# Approximate values from a learned model for real and hypothetical materials

Crystal & Space group & Theory & Reflectivity (550 nm) [%] \\
\hline
LaPd9Ge2 & R3m & ML-r²SCAN & 56.7 \\
Sr2CrSn & P4/mmm & ML-r²SCAN & 46.6 \\